Br in Pt at 750 K
functional: ML-r2SCAN meta-GGA
ΔG<sub>seg</sub> at grain boundaries: -0.95 eV

Ta with Au in solid solution (600 K)
functional: ML-r2SCAN meta-GGA
ΔG<sub>seg</sub> at grain boundaries: -0.55 eV